# Properties predicted by machine learning for possibly hypothetical materials (not first-principles results)

Crystal & Space group & System & Method & Remark & Result \\
\hline
La3AsS6 & Cmc21 & - & ML-r2SCAN and r2SCAN+rVV10 & - & static permittivity 13.6 \\
(20$\bar{1}$) BiSc$_{2}$GaS$_{6}$ surface & P2$_{1}$/m & from the bulk band edges & ML-DFT-HSE06 & - & ionization potential 6.43 eV \\
HoAl$_{2}$Si$_{2}$ & P$\bar{3}$m1 & - & ML-DFT-r2SCAN & 4f levels left out & predicted band gap 0.00 eV \\
(103) Ba$_{2}$Ag$_{2}$CoO$_{2}$Te$_{2}$ surface & I4/mmm & from the bulk band edges & ML-DFT-r2SCAN & - & ionization potential 4.12 eV \\
melt-quenched amorphous Sn$_{25.9}$Zn$_{5.1}$W$_{3.1}$O$_{66}$ & - & - & ML-r2SCAN+rVV10 & a learned potential made the glass & formation energy -1.77 eV/atom \\
amorphous Fe63Co24Ni7B6 & - & - & ML-DFT-r2SCAN & a learned potential made the glass & density 7.91 g/cm³ \\
tantalum disulphide (TaS$_{2}$) & C2/m & (20$\bar{1}$) surface & ML-RPBE & - & adsorption energy of N by RPBE 1.21 eV \\
InP(001) with a LaZn$_{4}$ overlayer & - & - & ML-DFT-r2SCAN & - & interface energy -0.40 J/m² \\
ZnScNb$_{2}$N$_{5}$ & P2/m & - & ML-r2SCAN+rVV10 & - & predicted band gap 0.68 eV \\
amorphous In37Sn23Al22Zn18 oxide & - & - & ML-DFT-r2SCAN & a learned potential made the glass & static dielectric constant 13.9 \\
YbNi$_{2}$Ge$_{2}$ & I4/mmm & - & ML-DFT-r2SCAN & - & shear modulus 45.2 GPa \\
Ca$_{2}$Mg$_{3}$Sn$_{9}$ & C222 & - & ML-DFT-r2SCAN & - & bulk modulus 43.7 GPa \\
interface between amorphous Ge$_{0.2}$Hf$_{0.8}$O$_{2}$ and GaAs & - & - & ML-r2SCAN with hybrid band edges & a learned potential made the glass; this method failed a lab check & electron barrier 1.96 eV \\
melt-quenched amorphous Si$_{25.6}$Al$_{9}$B$_{8.1}$O$_{18.3}$N$_{39}$ & - & - & ML-r2SCAN+rVV10 & a learned potential made the glass & density 2.81 g/cm³ \\
AlAsO3 & P21/c & - & ML-r2SCAN and r2SCAN+rVV10 & - & static permittivity 6.6 \\
ThNb$_{2}$I$_{2}$ bilayer & - & - & ML-r2SCAN+rVV10 & this method failed a lab check & work of separation 0.304 J/m² \\
AgF₅Si & C2/c & - & ML-DFT-HSE06 & - & electronic permittivity 2.04 \\
(110) GeIrSe surface & Pca2$_{1}$ & - & ML-RPBE & - & adsorption energy of CH3 by RPBE 0.59 eV \\
amorphous In56Ga18Si17Zn9 oxide & - & - & ML-r2SCAN+rVV10 & a learned potential made the glass & formation energy -2.03 eV/atom \\
(11$\bar{2}$4) InTi$_{6}$O$_{3}$ surface & P6$_{3}$/mmc & - & ML-DFT-PBEsol & - & surface energy 1.88 J/m² \\
La$_{4}$SeAsTe$_{2}$ & P4/mmm & - & ML-DFT-r2SCAN & - & energy of formation -1.96 eV per atom \\
junction between Ga$_{0.875}$In$_{0.125}$As and Ga$_{0.4375}$Al$_{0.5625}$As on a (110) GaAs substrate & - & - & ML-HSE06 + SOC & this method failed a lab check & electron barrier from the first layer into the second 0.45 eV \\
Pt$_{2}$Zn$_{5}$ & R$\bar{3}$m & - & ML-DFT-r2SCAN & - & shear modulus 39.6 GPa \\
Y$_{2}$TiWO$_{8}$ & C2 & - & ML-r2SCAN+U & - & bulk modulus 145 GPa \\
Sn(101)/WSi$_{2}$N$_{4}$ monolayer junction & - & - & ML-r2SCAN+rVV10 & - & unrelaxed work of separation 0.29 J/m² \\
rhombohedral ZnTiO$_{3}$(0001) on top of orthorhombic Zn$_{2}$SnO$_{4}$(101) [spinel (111)] & - & - & ML-r2SCAN+rVV10 & this method failed a lab check & work of separation 1.85 J/m² \\
H-terminated diamond(001) with a TaIr overlayer & - & - & ML-DFT-r2SCAN & - & interface energy 2.88 J/m² \\
RbScZr2O6 & P-31m & - & ML-DFT-r2SCAN & - & electronic permittivity by r2SCAN 3.29 \\
AlSb(110) with a Zr$_{2}$Ni overlayer & - & - & ML-DFT-r2SCAN & - & interface energy 0.09 J/m² \\
cubic CuS$_{2}$(100)/TiO$_{2}$(100) [P4$_{2}$/mnm] Schottky contact & - & - & ML-r2SCAN+rVV10 with HSE06 band edges & this method failed a lab check & electron barrier 0.81 eV \\
junction between SrZrO$_{3}$ and SrSn$_{0.75}$Zr$_{0.25}$O$_{3}$ on a (001) CaSnO$_{3}$ substrate & - & - & an ML model of a dielectric-dependent hybrid + SOC & this method failed a lab check & hole barrier from the first layer into the second 0.24 eV \\
MgAl$_{2}$Se$_{2}$S$_{2}$ & C2 & - & ML-r2SCAN and HSE06 & - & static permittivity 6.9 \\